tetragonal Y5Mn2Cu (space group I4/mcm) / ML-DFT (r2SCAN) / shear elastic modulus 18.2 GPa
tetragonal Sr3Y6Ge16Ir3Pd11 (space group P-4m2) / ML-DFT (r2SCAN) / shear elastic modulus 36.6 GPa
rhombohedral Ni2WGeS6 (space group R3) / ML-r2SCAN+U / shear elastic modulus 38.2 GPa
tetragonal Sr2MgMoO5F2 (space group I4mm) / ML-DFT (r2SCAN) / shear elastic modulus 56 GPa
Hf2V2O9 (space group C2/m) / ML-DFT (r2SCAN) / shear elastic modulus 44.4 GPa
orthorhombic Sr3Ca3Si10 (space group C2221) / ML-DFT (r2SCAN) / shear elastic modulus 39.6 GPa
orthorhombic Ba4YCu3O9 (space group Pmmn) / ML-DFT (r2SCAN) / shear elastic modulus 52 GPa
tetragonal Na2LiBiO4 (space group P42/mnm) / ML-r2SCAN+rVV10 / shear elastic modulus 46.3 GPa
tetragonal ZrSiBi2Ir2Rh (space group P-4m2) / ML-DFT (r2SCAN) / shear elastic modulus 46.0 GPa
monoclinic N9H10O2 (space group P21) / ML-r2SCAN+rVV10 / shear elastic modulus 8.1 GPa
orthorhombic Ca2BaZnO4 (space group Pmn21) / ML-DFT (r2SCAN) / shear elastic modulus 25.4 GPa
tetragonal LuCuAs2 (space group P4/nmm) / ML-DFT (r2SCAN) / shear elastic modulus 48.4 GPa